Neural-network predictions for real and hypothetical materials (not first-principles results)

C18H13Br2Al (C2) was studied in ML-r²SCAN+rVV10 shifted to the HSE06 gap, where its threshold energy for direct absorption of 10 per micrometer equals 3.98 eV.

Within ML-r²SCAN shifted to the HSE06 gap, orthorhombic Rb₂Li₃GaS₄ (No. 72) is found to have a threshold energy for direct absorption of 10 per micrometer of 5.01 eV.

orthorhombic Sr₂ZnS₃ (No. 62) was studied in ML-r²SCAN+rVV10 shifted to the HSE06 gap, where its threshold energy for direct absorption of 10 per micrometer equals 4.35 eV.

Within ML-r²SCAN shifted to the HSE06 gap, rhombohedral SrCe₂CoS₅ (No. 160) is found to have a threshold energy for direct absorption of 10 per micrometer of 2.80 eV.

Within ML-r²SCAN+rVV10 shifted to the HSE06 gap, monoclinic Si₅H₁₀P₂O₆ (No. 4) is found to have a threshold energy for direct absorption of 10 per micrometer of 6.24 eV.

Within ML-r²SCAN shifted to the HSE06 gap, Li2CaPbO4 (I-42m) is found to have a threshold energy for direct absorption of 10 per micrometer of 3.54 eV.

monoclinic InIrSe₃ (No. 5) was studied in ML-r²SCAN+rVV10 shifted to the HSE06 gap, where its threshold energy for direct absorption of 10 per micrometer equals 1.84 eV.

Within ML-r²SCAN shifted to the HSE06 gap, monoclinic MgCdTe₂ (No. 8) is found to have a threshold energy for direct absorption of 10 per micrometer of 3.40 eV.

K3Ge2Bi3S14 (R-3m) was studied in ML-r²SCAN shifted to the HSE06 gap, where its threshold energy for direct absorption of 10 per micrometer equals 2.91 eV.

tetragonal Pm₂O₂Se (No. 139) was studied in ML-r²SCAN shifted to the HSE06 gap + SOC, where its threshold energy for direct absorption of 10 per micrometer equals 3.80 eV.

Mg3ZrTi2N6 (C2/m) was studied in ML-r²SCAN shifted to the HSE06 gap, where its threshold energy for direct absorption of 10 per micrometer equals 2.82 eV.

Within ML-r²SCAN+rVV10 shifted to the HSE06 gap, orthorhombic USr₂S₄ (No. 55) is found to have a threshold energy for direct absorption of 10 per micrometer of 3.48 eV.

Within ML-r²SCAN+U shifted to the HSE06 gap, orthorhombic Ni₃MoO₄(TeO₃)₂ (No. 19) is found to have a threshold energy for direct absorption of 10 per micrometer of 4.43 eV.

triclinic FeCrMn₄O₁₂ (No. 1) was studied in ML-r²SCAN+U shifted to the HSE06 gap, where its threshold energy for direct absorption of 10 per micrometer equals 2.79 eV.

Within ML-r²SCAN shifted to the HSE06 gap, tetragonal GdZr₆MoO₁₆ (No. 97) is found to have a threshold energy for direct absorption of 10 per micrometer of 4.25 eV.

Within ML-r²SCAN shifted to the HSE06 gap, triclinic K₂Li₂ThIn₃S₇ (No. 1) is found to have a threshold energy for direct absorption of 10 per micrometer of 3.15 eV.

Zr(HPO3)2 (P-3) was studied in ML-r²SCAN+rVV10 shifted to the HSE06 gap, where its threshold energy for direct absorption of 10 per micrometer equals 6.88 eV.

monoclinic Ag₅U₂O₄F₉ (No. 15) was studied in ML-r²SCAN shifted to the HSE06 gap + SOC, where its threshold energy for direct absorption of 10 per micrometer equals 3.81 eV.

Within ML-r²SCAN+rVV10 shifted to the HSE06 gap, orthorhombic K₂Cd₃Te₄ (No. 62) is found to have a threshold energy for direct absorption of 10 per micrometer of 3.04 eV.

orthorhombic V₂Ge₄Se₃S₆ (No. 36) was studied in ML-r²SCAN shifted to the HSE06 gap, where its threshold energy for direct absorption of 10 per micrometer equals 1.95 eV.

Within ML-r²SCAN+rVV10 shifted to the HSE06 gap, cubic Ga₄Sb₃P (No. 215) is found to have a threshold energy for direct absorption of 10 per micrometer of 2.08 eV.

Within ML-r²SCAN shifted to the HSE06 gap, cubic Cs₈Ga₅H₁₅ (No. 203) is found to have a threshold energy for direct absorption of 10 per micrometer of 3.78 eV.

Ra3Sb2S8 (P-3m1) was studied in ML-r²SCAN+rVV10 shifted to the HSE06 gap, where its threshold energy for direct absorption of 10 per micrometer equals 3.23 eV.

Within ML-r²SCAN+U shifted to the HSE06 gap, monoclinic Fr₆K₂NaFe₃F₁₈ (No. 3) is found to have a threshold energy for direct absorption of 10 per micrometer of 6.95 eV.